amorphous Fe45P31W16B8 was studied in ML-r2SCAN (remark: a learned potential made the glass; the modulus is about 15% above a fully relaxed glass's), where its E-modulus equals 160 GPa. Within ML-r2SCAN with hybrid band edges, a Tm<sub>0.9</sub>Ba<sub>0.1</sub>O<sub>1.45</sub> gate dielectric on GaN (remark: a learned potential made the glass; this method failed a lab check; 4f levels left out) is found to have a conduction-band offset ΔE<sub>c</sub> (Tm<sub>0.9</sub>Ba<sub>0.1</sub>O<sub>1.45</sub> minus GaN) of 1.48 eV. Mo<sub>3</sub>S<sub>4</sub>/Ge(001) was studied in ML-r2SCAN, where its interfacial energy per unit area (γ<sub>int</sub>) equals 0.73 J/m². Within ML-r2SCAN+rVV10, CsGaS2 in C2/c is found to have an isotropic average of the lattice thermal conductivity tensor at room temperature without isotopic disorder (phonon Boltzmann equation, r2SCAN meta-GGA) of 1.58 W/m-K. Within ML-r2SCAN+rVV10 with HSE06 band edges, BaPbO<sub>3</sub>(110) on Ga<sub>2</sub>AsP(100) [zincblende (110)], fit 2 is found to have a valence band offset (BaPbO<sub>3</sub> relative to Ga<sub>2</sub>AsP) of -1.15 eV. the Ni<sub>2</sub>TlSe<sub>3</sub> homobilayer was studied in ML-r2SCAN+rVV10 (remark: this method failed a lab check), where its separation energy per unit area equals 0.444 J/m². Within ML-r2SCAN, RhY<sub>2</sub>TeO<sub>6</sub> in C2/m, #12 is found to have a m<sub>h</sub>* of 3.8 m₀. Within ML-r2SCAN, the (0001) surface plane of Pt<sub>10</sub>Ag<sub>3</sub>In<sub>2</sub>Ca<sub>6</sub>Sr<sub>4</sub> in P31m, #157 is found to have a vacuum work function of 2.84 eV. Within ML-r2SCAN with HSE06 band edges, NbPtSi/GaN(10-10) (remark: this method failed a lab check) is found to have an electron Schottky barrier of 0.89 eV. P6/mmm HfB2(10-11) on P63mc ZnS(10-10) [4H polytype] was studied in ML-r2SCAN+rVV10 (remark: this method failed a lab check), where its work of separation per unit area equals 1.36 J/m². Sc<sub>5</sub>PTe<sub>4</sub> in R-3m, #166 was studied in ML-r2SCAN, where its plasma energy equals 2.81 eV. AlSb/Al<sub>x</sub>Ga<sub>1−x</sub>Sb (x = 0.5625) grown on GaAs(001) was studied in ML-HSE06 + SOC (remark: this method failed a lab check), where its conduction band offset (Al<sub>0.5625</sub>Ga<sub>0.4375</sub>Sb relative to AlSb) equals 0.12 eV. Within ML-r2SCAN+rVV10, a-P<sub>46</sub>Te<sub>43</sub>Ga<sub>11</sub> (remark: a learned potential made the glass) is found to have a ΔE<sub>f</sub> of 0.04 eV atom⁻¹. Within ML-r2SCAN+rVV10 with HSE06 band edges, InGaO<sub>3</sub>(11-20) contacted by tetragonal YSi<sub>2</sub>(001) (remark: this method failed a lab check) is found to have an electron Schottky barrier of -0.17 eV. Zr<sub>15</sub>Nb<sub>5</sub>CdSi<sub>32</sub>Ru<sub>3</sub> in Pmm2, #25 was studied in ML-r2SCAN, where its ρ(300 K) equals 43.1 μΩ·cm. Within ML-r2SCAN, Hf4Al2As in R-3m is found to have a G of 60 GPa. Within ML-r2SCAN with HSE06 band edges, indium replacing arsenic (In<sub>As</sub>) in Ag<sub>3</sub>La<sub>3</sub>As<sub>4</sub> in I-43d, #220 (remark: further charges may be stable) is found to have a charge-state transition level (+1/0) referenced to the VBM of 0.27 eV. Within ML-r2SCAN, CaAlSi<sub>5</sub>Ag<sub>4</sub> in Cmmm, #65 is found to have a bulk elastic modulus of 89 GPa. The (114) surface plane of Al<sub>2</sub>Au<sub>7</sub>Sn in I4/mmm, #139 was studied in ML-r2SCAN, where its vacuum work function equals 4.76 eV. Within ML-r2SCAN, the (110) surface plane of GaAl<sub>2</sub>Li<sub>3</sub>Te<sub>6</sub> in I-42d, #122 is found to have an ionisation energy of 5.78 eV. a Ti<sub>3</sub>Pt/HfO<sub>2</sub> stack was studied in ML-r2SCAN (remark: a learned potential made the glass), where its work of separation W<sub>sep</sub> without relaxation equals 3.73 J/m². Within ML-r2SCAN, without spin-orbit coupling, averaged at 300 K, over all directions, Sr<sub>23</sub>HgSb<sub>8</sub>B<sub>8</sub>O<sub>24</sub> in P3, #143 is found to have an avg. m<sub>h</sub>* of 1.69 m₀. Au<sub>3</sub>Pd<sub>2</sub>Sn in Cmcm, #63 was studied in ML-r2SCAN, where its predicted energy band gap equals 0.00 eV. a-B<sub>2</sub>O<sub>3</sub>-Na<sub>2</sub>O (34 mol% Na<sub>2</sub>O, balance B<sub>2</sub>O<sub>3</sub>) was studied in ML-r2SCAN+rVV10 (remark: a learned potential made the glass), where its ρ equals 2.18 g cm⁻³.